A fitted model's guesses for known or invented materials (not simulated directly).

ML-HSE06+SOC gives the GaN–In0.25Al0.5625Ga0.1875N heterointerface, (0001) orientation, at the in-plane lattice constant of Al0.6875Ga0.3125N (remark: this method failed a lab check) a conduction band offset (In0.25Al0.5625Ga0.1875N relative to GaN) of -0.2 eV.